Estimated by a model fitted to DFT

Nb(110) (Im-3m) deposited on AuSn4(110) (Ccce) by ML-r2SCAN+rVV10 → work of separation W_sep 2.79 J/m2
TiRu(111) (Pm-3m) deposited on LuS(100) (Fm-3m) by ML-r2SCAN+rVV10 → work of separation W_sep 2.91 J/m2
YSb(100) (Fm-3m) deposited on RuO2(110) (P42/mnm) by ML-r2SCAN+rVV10 → work of separation W_sep 2.34 J/m2
SrTiO3(110) (Pm-3m) deposited on Ca3WO6(001) (P21/c) by ML-r2SCAN+rVV10 → work of separation W_sep 1.63 J/m2
Ba(110)–Ta3N5(011) (pseudobrookite type) interface by ML-r2SCAN+rVV10 (remark: this method failed its lab check) → work of separation W_sep 1.97 J/m2
DyH2(110) (Fm-3m) deposited on SrMoO4(112) (I41/a) by ML-r2SCAN+rVV10 (remark: this method failed a lab check: work of separation) → work of separation W_sep 1.25 J/m2
GaTe(20-1) (C2/m) deposited on CdSe(100) (F-43m) by ML-r2SCAN+rVV10 → work of separation W_sep 0.23 J/m2
Tc(0001) (P63/mmc) deposited on Hf3Te2(001) (I4/mmm) by ML-r2SCAN+rVV10 → work of separation W_sep 1.41 J/m2